# A fitted model's guesses (not simulated directly)

crystal; symmetry; theory; remark; maximum zone-center phonon frequency (no LO-TO splitting) [1/cm]
Mg2Zn3SeS4; Cm; ML-r²SCAN; without LO-TO splitting; 369
SnAl6WO12; P-1; ML-r2SCAN+U; without LO-TO splitting; 882
RbZnAuS2; P1; ML-r2SCAN+rVV10; without LO-TO splitting; 355
RbKRuF6; P312; ML-r²SCAN; without LO-TO splitting; 570
Lu4Hf4Ta3IrO23; C2/m; ML-r²SCAN; without LO-TO splitting; 848
AlC2O4·2H2O; C2/c; ML-r2SCAN+U+rVV10; without LO-TO splitting; 3672
Cu2HgSnSe2O2; Fmm2; ML-r²SCAN; without LO-TO splitting; 507
Mg4Te3O; Pmn21; ML-r2SCAN+rVV10; without LO-TO splitting; 481
MgZrRhIn; F-43m; ML-r²SCAN; without LO-TO splitting; 269
Mg3BiN; Pm-3m; ML-r²SCAN; without LO-TO splitting; 419
Co2TiAl; Fm-3m; ML-r²SCAN; without LO-TO splitting; 356
ScZr2Bi; I-4; ML-r²SCAN; without LO-TO splitting; 210
NiHf2O6; P-31m; ML-r2SCAN+U; without LO-TO splitting; 699
TiO(SeO4); C2/c; ML-r2SCAN+U; without LO-TO splitting; 993
ErScS2O; P21/m; ML-r2SCAN+rVV10; without LO-TO splitting; 595
La5Cu2Ag3Te10; P-421m; ML-r2SCANh; without LO-TO splitting; 170